Learned estimates of DFT results

At the ML-r2SCAN level, ErZrZn2Ga2 (No. 123) shows a shear modulus G of 67 GPa.
According to ML-r2SCAN+rVV10 with HSE06 band edges, a film of InSe(0001) (P63/mmc) on Ca2Nb2O7(110) has a valence band step from Ca2Nb2O7 to InSe of 0.2 eV.